# Properties predicted by machine learning (not simulated directly)

We ran ML-HSE06+SOC on the interface of CdTe with Hg0.3125Mg0.6875S0.125Te0.875 on a (001) CdTe substrate (remark: this method failed a lab check) and found that its valence band step from the second layer to the first layer is 0.2 eV.
We ran ML-HSE06+SOC on the interface of InxGa1−xAs (x = 0.125) with AlxGa1−xAs (x = 0.9375) on a (001) GaAs substrate (remark: this method failed a lab check) and found that its valence band step from the second layer to the first layer is 0.6 eV.
We ran ML-HSE06+SOC on the interface of Si1−xSnx (x = 0.125) with GaAs1−xPx (x = 0.75) on a (110) GaAs substrate (remark: this method failed a lab check) and found that its valence band step from the second layer to the first layer is 0.3 eV.
We ran ML-HSE06+SOC on the interface of InxGa1−xAs (x = 0.75) with In0.5625Al0.125Ga0.3125As on a (001) InP substrate (remark: this method failed a lab check) and found that its valence band step from the second layer to the first layer is 0.1 eV.
We ran ML-HSE06+SOC on In0.375Al0.625As0.625P0.375/Al0.625Ga0.375As on GaAs(001) (remark: this method failed a lab check) and found that its valence band step from the second layer to the first layer is -0.1 eV.
When the interface of In0.1875Al0.125Ga0.6875As with AlxGa1−xAs (x = 0.8125) on a (110) GaAs0.5P0.5 substrate is calculated with ML-HSE06+SOC (remark: this method failed a lab check), the valence band step from the second layer to the first layer is 0.5 eV.
We ran ML-HSE06+SOC on the interface of Ge with Al0.6875Ga0.3125As0.4375P0.5625 on a (001) GaP0.5Sb0.5 substrate (remark: this method failed a lab check) and found that its valence band step from the second layer to the first layer is 1.1 eV.
When the interface of InxGa1−xAs (x = 0.375) with In0.5625Ga0.4375As0.0625P0.9375 on a (001) In0.375Ga0.625As substrate is calculated with ML-HSE06+SOC (remark: this method failed a lab check), the valence band step from the second layer to the first layer is 0.3 eV.